compound; symmetry; system; functional; work function φ [eV]
Nb9P4C6; R-3m; (0001) surface; ML-r2SCAN+rVV10; 5.88
SrCa2AuO; P4mm; (001) surface; ML-r2SCAN meta-GGA; 2.63
NaC4; R-3m; (10-14) surface; ML-r2SCAN+rVV10; 3.00
Co2Ta9Se6; P-62m; (10-11) surface; ML-r2SCAN meta-GGA; 4.04